Estimated by a model fitted to DFT

ZrN(100) (Fm-3m)/PtSn2(110) (Fm-3m) junction | surrogate r²SCAN+rVV10 | work of separation W_sep: 1.58 J/m²
Ni3P(110) (I-4)/AuSn(0001) (P6_3/mmc) junction | surrogate r²SCAN+rVV10 | work of separation W_sep: 2.06 J/m²